# Values estimated by a neural network for possibly hypothetical materials (not calculations)

Calculations on a (001)-oriented surface of LaBiMgSiO$_{6}$ [P2$_{1}$, no. 4] with ML-DFT (r2SCAN) yield an ionization potential of 5.3 eV.